Crystal	Symmetry	Method	ΔHf [eV/atom]
hexagonal In3Se4	P6_3/m	ML-r²SCAN+rVV10	-0.61